Surrogate-model predictions for materials that may not exist.

Within ML-r²SCAN+rVV10, a RbErO2(0001)/Gd2O3(110) stack (remark: this method failed a lab check) is found to have a work of separation of 0.57 J/m².
a Ti2O(01-11)/TiSe2(0001) stack was studied in ML-r²SCAN+rVV10 (remark: this method failed a lab check), where its work of separation equals 1.87 J/m².
Within ML-r²SCAN+rVV10, a NaCl(110)/SnO2(100) stack, fit 3 (remark: this method failed a lab check) is found to have a work of separation of 0.58 J/m².
an YNiBi(110)/rhombohedral GeTe(11-20) stack was studied in ML-r²SCAN+rVV10 (remark: this method failed a lab check), where its work of separation equals 1.52 J/m².